Estimates from a network trained on simulations for real and hypothetical materials:

formula; theory; interface energy E_int [J/m²]
MgY on top of InAlAs₂(110); ML-r2SCAN; -1.71
PtGe₂ on top of GaP(110); ML-r2SCAN; 0.81
Os on top of CdSe(101̄0); ML-r2SCAN; 2.06
Y₅Si₃ on top of ZnSe(001); ML-r2SCAN; -1.43
CrB on top of O-terminated diamond(001); ML-r2SCAN; -1.33
Au₂Pb on top of ZnTe(001); ML-r2SCAN; 0.35
Mg on ZnSe(001); ML-r2SCAN; -1.06
CuSe₂ on top of ZnS(110); ML-r2SCAN; 0.62
MoB on top of InGaP₂(001); ML-r2SCAN; 1.54
LaZn₅ on top of Ge(111); ML-r2SCAN; 0.32
Mo₂N on top of InAlP₂(110); ML-r2SCAN; 1.17
LaGa₂ on top of β-Ga₂O₃(001); ML-r2SCAN; -0.48
TiSb₂ on top of O-terminated diamond(001); ML-r2SCAN; -3.66
MgAu on top of 4H-SiC(0001); ML-r2SCAN; 1.90
AuGa₂ on top of AlGaN₂(0001̄); ML-r2SCAN; 1.56
Pd2Ga on BP(001); ML-r2SCAN; 1.14